In place of calculations or measurements, all entries below give a machine-learned model's estimate of what the named method would yield. Some random noise has been added.

At the ML-HSE06 level, the association energy (energy released on pairing, with all species neutral) for the nearest-neighbour configuration of an extra Cu atom between lattice sites and a vacancy on the O sublattice in polar orthorhombic HfO2 is about 2.3 eV.
For the 1NN complex of the V_O defect with Ti at a site normally held by Zn in wurtzite ZnO (remark: all defects neutral), the pairwise binding energy expected from ML-HSE06 is -0.09 eV.
The ML-HSE06 prediction for the pair binding energy (energy of the isolated neutral defects minus that of the neutral pair) of ZnO with the Ti-on-Zn substitution sitting right next to interstitial Mo is 0.7 eV.
Density functional theory with ML-HSE06 puts the pair binding energy (neutral charge states, negative if unbound) for a defect pair in BAs with the Nb-on-B substitution next to the Ag_i defect at 2.99 eV.
Entry for the nearest-neighbour configuration of a single Cu atom replacing Ga and Cl occupying one Sb site in GaSb (F-43m): ML-HSE06 neutral binding energy (referenced to the two isolated neutral defects, positive if pairing is favoured) = about 1.5 eV.
The value we adopt for the ML-HSE06 binding energy (cost of moving the two defects far apart, all species neutral) of a single Ni atom replacing W next to interstitial Zn in bulk 2H-WS2 is about 2.5 eV.
With the ML-HSE06 functional, the defect binding energy (pair and separate parts all uncharged, positive means bound) for C (Fd-3m) with Pt at an interstitial site sitting right next to the Ni-on-C substitution works out to 6.7 eV.
For the Zn-on-Si substitution and the As-on-N substitution on neighbouring sites in β-Si3N4 (remark: all defects neutral), we find the ML-HSE06 defect-defect binding energy to be 2.7 eV.
Estimated neutral-state binding energy for a single Nb interstitial immediately neighbouring one Cu atom in an interstitial position in zinc-blende AlAs (ML-HSE06): about 0.62 eV.
ML-HSE06 | In on the Al sublattice next to the In-on-Al substitution in α-Al2O3 | association energy (energy released on pairing, with all species neutral) | 0.92 eV
The binding energy (cost of moving the two defects far apart, all species neutral) obtained with ML-HSE06 for litharge-type SnO containing substitutional Ge on the Sn site and a vacancy on the Sn sublattice as nearest neighbours is -0.1 eV.
Note that the ML-HSE06 neutral binding energy (referenced to the two isolated neutral defects, positive if pairing is favoured) for an extra Al atom between lattice sites adjacent to one Ag atom in an interstitial position in zinc-blende ZnSe is about 0.4 eV.
The defect-pair binding energy (all species neutral, positive for attraction) obtained with ML-HSE06 for an extra Na atom between lattice sites as a nearest neighbour of substitutional Co on the Y site in Y2O3 is 1.3 eV.
For a system consisting of the 1NN complex of Hf at an interstitial site with the Nb interstitial in 4H-SiC, the ML-HSE06 neutral-pair binding energy (positive when the pair is more stable than its separate neutral parts) is 3.19 eV.
The value we adopt for the ML-HSE06 defect-defect binding energy of the nearest-neighbour pair of Ta substituting for W and a single W vacancy in monolayer WS2 (remark: all defects neutral) is 0.2 eV.
The value we adopt for the ML-HSE06 binding energy (drop in energy from two distant neutral defects to one neutral pair) of an extra C atom on the monolayer next to the S monovacancy in monolayer WS2 is about 2.8 eV.
When the nearest-neighbour pair of one Fe atom in an interstitial position and an extra Mo atom between lattice sites in wurtzite GaN (remark: all defects neutral) is treated with ML-HSE06, the pair binding energy is about 1.9 eV.
